Neural-network predictions for possibly hypothetical materials (not simulated directly)

MoO6Sc2 (No. 14)
functional: ML-r2SCAN
electronic permittivity by r2SCAN: 5.39

Sr2AuInO4 (P4/mmm)
functional: ML-r2SCAN
electronic permittivity: 4.23

Cl4O4Pb3Pd2Ra (No. 44)
functional: ML-HSE06
electronic permittivity: 5.03

CaMgTe2 (C2/m)
functional: ML-HSE06
electronic permittivity: 6.42

Bi2Cl12Cs3CuRb2 (No. 10)
functional: ML-r2SCAN
electronic permittivity by r2SCAN: 3.32

Fe2O14P4Si (No. 15)
functional: ML-HSE06
electronic permittivity: 2.59

Cs2MgSn (No. 63)
functional: ML-r2SCAN
electronic permittivity by r2SCAN: 9.4

CaGeP2 (I-42d)
functional: ML-HSE06
electronic permittivity: 8.4

AlCd2O6Ta (No. 14)
functional: ML-HSE06
electronic permittivity: 4.42

Ca2Se3Zn (No. 36)
functional: ML-r2SCAN
electronic permittivity by r2SCAN: 4.66

As4Se8Ti (No. 14)
functional: ML-HSE06
electronic permittivity: 13.0

O4TiV2 (No. 65)
functional: ML-r2SCAN
electronic permittivity: 7.59